LuK2Sb5Te10 in C2/m
functional: ML-r²SCAN
κL (avg., isotopically pure, 300 K, r2SCAN-BTE): 0.60 W m⁻¹ K⁻¹

Hf2Ga3In in Cmmm, (131) surface
functional: ML-r²SCAN
γ_surf: 1.22 J/m^2

W5V4Nb2 (001) in P-1
functional: an ML model of the study of adsorption in HSE06 (starting from r2SCAN's structures)
HSE06 adsorption energy of H2O: -0.85 eV

amorphous Si85Mg10Co5 oxide
functional: ML-r2SCAN+rVV10
remark: a learned potential made the glass
energy of formation ΔEf: -2.93 eV/atom

CuRh2Sr2 in Immm, neutral vacant Sr site, Sr-rich
functional: ML-r²SCAN
E_form: 2.26 eV

Ru2Ir in Fm-3m
functional: ML-r2SCAN, from the Fermi surface
average Drude plasma frequency: 9.70 eV

Ac2Si2Ge28Te21Se14 (11-1) in P1
functional: ML-r2SCAN+rVV10
γ_surf: 0.36 J/m^2

Ti3Sc2N4 (31-2) in C2/m
functional: ML-r²SCAN
work function Φ: 2.80 eV

SnAc3C in Pm-3m, Ac vacancy migration, path: the easiest
functional: ML-r2SCAN on a learned potential's paths
diffusion barrier: 0.83 eV

Co9Y8La4O36 in P-1
functional: ML-r²SCAN
remark: without LO-TO splitting
top zone-centre optical mode: 683 cm⁻¹

amorphous Ti51Ta29Bi20 oxide
functional: ML-r2SCAN+rVV10
remark: a learned potential made the glass
energy of formation ΔEf: -2.90 eV/atom

MgCa2As2 in Cmc21, substitutional Li on the Ca site
functional: ML-HSE
remark: further charges may be stable
acceptor ionization energy (0/-1): 0.04 eV

Zr-terminated CaZrO3 (010) (orthorhombic perovskite structure) with a CuPd (110) overlayer
functional: ML-r2SCAN+rVV10
remark: this method failed a lab check
ideal work of separation: 1.42 J/m^2

As20H24N2O6S2 in P-1
functional: ML-HSE
predicted band gap Eg: 2.37 eV

P-3m1 Sc2C(01-11) on P4/nmm ZrSiS(001)
functional: ML-r2SCAN+rVV10
remark: this method failed a lab check
ideal work of separation: 1.63 J/m^2

Ba3ZrO5 in P4/mmm, N on O's site, in the growth that favours it most
functional: ML-r2SCAN with HSE06 band edges
remark: further charges may be stable
formation energy ΔEf with the Fermi level at the center of the bandgap: 1.18 eV

MgP2 in P43212, substitutional Ge on the P site
functional: ML-DD-RSH-CAM
remark: further charges may be stable
(+1/0) thermodynamic transition level above the valence band edge: 0.55 eV

In0.125Ga0.875As0.25Sb0.75/Al0.9375In0.0625As heterostructure, (001) orientation, at the in-plane lattice constant of GaSb
functional: ML-HSE06 + SOC
remark: this method failed a lab check
conduction band lineup (In0.0625Al0.9375As measured from In0.125Ga0.875As0.25Sb0.75): 0.24 eV

ZnCuAgSiTe4 in I-4, substitutional Pr on the Ag site
functional: ML-HSE
remark: further charges may be stable; 4f levels left out
(+1/0) thermodynamic transition level above the valence band edge: 0.70 eV

MnTi3B4 in Pmmm
functional: ML-r²SCAN
electrical resistivity at 300 K: 18.6 micro-ohm cm

solid solution of antimony in nickel at a temperature of 800 K
functional: ML-r²SCAN
GB segregation free energy: -0.72 eV

GeZr2TiO8 in P-1
functional: ML-HSE
predicted band gap Eg: 4.28 eV

ScHf2Sn in Cmcm
functional: ML-r2SCAN+rVV10
E_form: -0.44 eV/atom

BeTiSb2 in Pna21, (210) surface
functional: ML-r²SCAN
γ_surf: 0.65 J/m^2